These calculated values have been blurred a little, so none is exact

formula, space group, case, method, remark, result
cubic Sc2O3, Ia-3, Al on Sc's site next to a vacancy of O, approximate HSE06 hybrid DFT, -, "association energy (Fermi level at the host's own trapped hole's level, energy released on pairing) 0.37 eV"
α-quartz SiO2, -, Zr_Si-Al_Si, approximate HSE06 hybrid DFT, the host may rearrange around Al_Si–Zr_Si(+1), "association energy (Al_Si[+1] + Zr_Si[0] ⇌ (Al_Si-Zr_Si)[+1], energy released on pairing) -0.37 eV"
wurtzite GaN, P63mc, B on Ga's site next to Li on Ga's site, approximate HSE06 hybrid DFT, -, "association energy (neutral pair from neutral constituents, energy released on pairing) 0.26 eV"
cubic ZnTe, "F-43m, no. 216", V_Te-N_Te, approximate HSE06 hybrid DFT, N_Te–v_Te can rearrange into a lower defect; v_Te can rearrange into a lower defect, "association energy (neutral pair from neutral constituents, energy released on pairing) 1.18 eV"